Calculated results with some random noise added

## c-BN, S(N)-H(i) pair
approximate HSE results
binding energy ((S(N)-H(i))^0 formed from S(N)^+ + H(i)^-, > 0 is attractive): 1.87 eV

## tetragonal SrTiO3, F(O)-Nb(Ti) pair
approximate HSE results
remark: sensitive to the host's soft mode; the perfect host can distort, which the reference lacks
binding energy (neutral defects, > 0 is attractive): -0.31 eV

## HfZrO4 in Pc, Al on Hf's site next to N on O's site, an ordered alloy
approximate HSE results
binding energy ((Al(Hf)-N(O))^+ formed from Al(Hf)^- + N(O)^2+, > 0 is attractive): 1.37 eV

## β-Ga2O3 in C2/m, Mg on Ga's site next to N on O's site
approximate HSE results
binding energy ((Mg(Ga)-N(O))^- formed from Mg(Ga)^- + N(O)^0, > 0 is attractive): -0.37 eV

## monoclinic ZrO2 in P21/c, C on O's site next to Sr on Zr's site
approximate HSE results
remark: the host may rearrange around C_O(+4)
binding energy ((C(O)-Sr(Zr))^2+ formed from C(O)^4+ + Sr(Zr)^2-, > 0 is attractive): 2.15 eV

## A-type La2O3, Si(La)-Sr(La) pair
approximate HSE results
binding energy ((Si(La)-Sr(La))^0 formed from Si(La)^+ + Sr(La)^-, > 0 is attractive): 0.38 eV

## wurtzite GaN in P63mc, P on N's site next to S on N's site
approximate HSE results
binding energy (neutral defects, > 0 is attractive): 0.02 eV

## C in Fd-3m, Mg on C's site next to O on C's site
approximate HSE results
binding energy ((Mg(C)-O(C))^2+ formed from Mg(C)^+ + O(C)^+, > 0 is attractive): 4.08 eV

## zinc-blende GaSb in F-43m, Be on Ga's site next to interstitial H
approximate HSE results
binding energy (Fermi level at the valence band maximum, > 0 is attractive): 0.68 eV

## sinoite (Si2N2O), F(O)-V(O) pair
approximate HSE results
binding energy ((F(O)-V(O))^3+ formed from F(O)^+ + V(O)^2+, > 0 is attractive): -0.65 eV

## alpha-Al2O3, Ge(Al)-Hf(Al) pair
approximate HSE results
binding energy (Fermi level at the valence band maximum, > 0 is attractive): -0.42 eV

## InGaZnO4 in P2/m, Al on Ga's site next to a vacancy of In, an ordered alloy
approximate HSE results
remark: the host may rearrange around Al_Ga–v_In(0); Al_Ga–v_In can rearrange into a lower defect; the host may rearrange around v_In(0)
binding energy ((Al(Ga)-V(In))^0 formed from Al(Ga)^0 + V(In)^0, > 0 is attractive): 0.1 eV

## monoclinic HfO2 in P21/c, Si on Hf's site next to interstitial Cu
approximate HSE results
binding energy (neutral defects, > 0 is attractive): 1.68 eV

## zircon-type ZrSiO4, P(Si)-P(Si) pair
approximate HSE results
remark: some electrons of P_Si–P_Si(-4) may be the host's own; P_Si–P_Si(-4) may not be converged; some electrons of P_Si(-3) may be the host's own
binding energy (Fermi level at the host's own trapped electron's level, > 0 is attractive): -0.13 eV

## diamond-cubic Ge in Fd-3m, S(Ge)-V(Ge) pair
approximate HSE results
binding energy ((S(Ge)-V(Ge))^+ formed from S(Ge)^2+ + V(Ge)^-, > 0 is attractive): 2.56 eV

## rutile GeO2, H(i)-H(i) pair
approximate HSE results
binding energy (neutral defects, > 0 is attractive): -0.08 eV